Crystal, Space group, System, Method, Ionisation energy [eV]
monoclinic Na2MgUSe4(100) surface, P2/m, from the bulk band edges, ML-r2SCAN+rVV10, 4.33
monoclinic Sr2CaAl2P4(31-1) surface, C2/m, from the bulk band edges, ML-r2SCAN+rVV10, 3.93
BaCa3Ti4O12, P4/mmm, "(102) surface, from the bulk band edges", ML-HSE06, 6.89
tetragonal CdCN2(102) surface, I-42d, from the bulk band edges, ML-r2SCAN, 6.08
monoclinic Na2GeSe4(001) surface, C2/m, from the bulk band edges, ML-HSE06, 5.59
AgCaSCl, Pmma, "(001) surface, from the bulk band edges", ML-HSE06, 6.52
orthorhombic GeAsSe(001) surface, Pnna, from the bulk band edges, ML-r2SCAN+rVV10, 5.80
monoclinic C4H4N4O(001) surface, P21/c, from the bulk band edges, ML-r2SCAN, 6.62
tetragonal RbKCa2As2(103) surface, P4mm, from the bulk band edges, ML-HSE06, 3.23
monoclinic GaNbO4(11-1) surface, C2/m, from the bulk band edges, ML-HSE06, 8.09
monoclinic B2WO5(001) surface, C2/m, from the bulk band edges, ML-HSE06, 6.46
triclinic Sr3Bi3TeAs3O18(112) surface, P-1, from the bulk band edges, ML-r2SCAN, 6.70
monoclinic K2Zn13S14(10-1) surface, P21/c, from the bulk band edges, ML-r2SCAN, 5.52
Zn2La2NiTe2O12, P-1, "(010) surface, from the bulk band edges", ML-r2SCAN+U, 6.63
triclinic C2H7N4SBr(11-1) surface, P-1, from the bulk band edges, ML-r2SCAN+rVV10, 6.14
Sr4Bi2O, I4/mmm, "(101) surface, from the bulk band edges", ML-HSE06, 2.63